Rough figures, taken from calculations and perturbed at random

compound, symmetry, system, functional, result
ZnTe, -, "diffusing Cr interstitials in the +1 charge state, zinc-blende, unpaired electrons: 5", approximate HSE06, migration enthalpy (in all three dimensions) 0.38 eV
BN, F-43m, "hafnium migration by the vacancy mechanism, zinc-blende, on B's site, paired with a vacancy of B, charge -2", approximate HSE06, migration energy (in all three dimensions) 5.22 eV
TiO2, -, "Cl on the O site paired with a O vacancy [+3], rutile", approximate r2SCAN, long-range migration barrier (in all three dimensions) 1.62 eV
θ-Al2O3, -, +2 state of Be atom at an interstitial site, approximate HSE06, long-range migration barrier (along [0 1 0]) 0.46 eV